MgFeRhPt (F-43m), (100) surface by ML-RPBE → OH adsorption energy using the revised PBE functional of Hammer, Hansen and Nørskov -0.62 eV
orthorhombic CaTiO3(001)/orthorhombic GeAsSe(001) heterointerface by ML-r²SCAN+rVV10 with HSE06 band edges → valence band offset ΔEv (positive if lower in GeAsSe) -1.02 eV